Machine-learning estimates, not calculations

We ran ML-predicted HSE06 hybrid DFT on substitutional tellurium on the oxygen site paired with an aluminum vacancy defect (TeO–VAl) in theta-aluminium oxide in C2/m, No. 12 (remark: shallow levels aren't counted) and found that its transition level above valence band (-2/-3) is 3.96 eV.

We ran surrogate r2SCAN meta-GGA on Cl migration by the vacancy mechanism in AlAs in F-43m (zinc-blende, on As's site, paired with a vacancy of As, charge -1) and found that its migration barrier is 2.77 eV.

When a magnesium substitutional paired with a platinum substitutional (MgC–PtC) in diamond (carbon) is calculated with surrogate HSE06 hybrid DFT, the binding energy (positive if they attract) (Mg_C(-2) + Pt_C(0) → Mg_C–Pt_C(-2)) is 2.96 eV.

When Pt on Si's site next to S on C's site in 4H-SiC in P63mc is calculated with surrogate HSE06 hybrid DFT (remark: shallow levels aren't counted), the transition level above valence band (+1/0) is 1.43 eV.

We ran ML-estimated HSE06 hybrid DFT on F on N's site next to Ti on Ga's site in wurtzite GaN in P63mc and found that its binding energy (positive if they attract) (F_N(+2) + Ti_Ga(+1) → F_N–Ti_Ga(+3)) is -1.1 eV.

When Sn on Hf's site next to interstitial vanadium (V, which isn't a vacancy) in monoclinic HfO2 in P21/c is calculated with surrogate HSE06 hybrid DFT (remark: shallow levels aren't counted), the transition level above valence band (+1/0) is 3.88 eV.

We ran ML-r2SCAN meta-GGA on W_i migration in tetragonal zirconium oxide (charge state +6) and found that its migration barrier is 2.65 eV.

When substitutional silicon on the indium site paired with substitutional titanium on the indium site (SiIn–TiIn) in bixbyite indium sesquioxide in Ia-3, No. 206 is calculated with ML-predicted HSE06 hybrid DFT, the binding energy (positive if they attract) (Si_In(+1) + Ti_In(+1) → Si_In–Ti_In(+2)) is -0.03 eV.

We ran estimated HSE06 hybrid DFT on a defect pair of a rhenium atom occupying a tin lattice site and a sulfur atom occupying an oxygen lattice site in alpha-SnO (remark: shallow levels aren't counted) and found that its transition level above valence band (+3/+2) is 0.18 eV.

When Fe_i migration in rutile germanium oxide (charge state +1) is calculated with surrogate r2SCAN meta-GGA, the migration barrier is 0.4 eV.

When Nb on B's site next to interstitial N in BN in F-43m is calculated with surrogate HSE06 hybrid DFT (remark: shallow levels aren't counted), the transition level above valence band (+1/0) is 3.52 eV.

We ran ML-predicted HSE06 hybrid DFT on substitutional tungsten on the gallium site paired with an interstitial carbon atom (W_Ga–C_i) in monoclinic gallia (remark: shallow levels aren't counted) and found that its transition level above valence band (+1/0) is 3.5 eV.